{"formula": "YOF (0001) (rhombohedral oxyfluoride structure) covered by W (110)", "xc": "ML-r²SCAN+rVV10 with HSE06 band edges", "n-type barrier height [eV]": 2.77}
{"formula": "TiO2 (101) (anatase structure) covered by Zn (0001)", "xc": "ML-r²SCAN+rVV10 with HSE06 band edges", "n-type barrier height [eV]": 0.17}
{"formula": "ZrO2 (110) (polar orthorhombic hafnia structure) covered by Sb (0001)", "xc": "ML-r²SCAN+rVV10 with HSE06 band edges", "n-type barrier height [eV]": 2.85}
{"formula": "Rh(111) on MgO(001) (rock salt structure)", "xc": "ML-r²SCAN+rVV10 with HSE06 band edges", "n-type barrier height [eV]": 3.89}
{"formula": "TiO2-terminated SrTiO3 (001) (cubic perovskite structure) covered by Co (0001)", "xc": "ML-r²SCAN+rVV10 with HSE06 band edges", "n-type barrier height [eV]": 0.35}
{"formula": "Cu3Au(111) on MgAl2O4(001) (spinel structure)", "xc": "ML-r²SCAN+rVV10 with HSE06 band edges", "n-type barrier height [eV]": 3.50}
{"formula": "Al2O3 (01−12) (corundum structure) covered by Pd (111)", "xc": "ML-r²SCAN+rVV10 with HSE06 band edges", "n-type barrier height [eV]": 4.69}
{"formula": "Li2SiO3 (100) (lithium metasilicate structure) covered by Au (111)", "xc": "ML-r²SCAN+rVV10 with HSE06 band edges", "n-type barrier height [eV]": 4.54}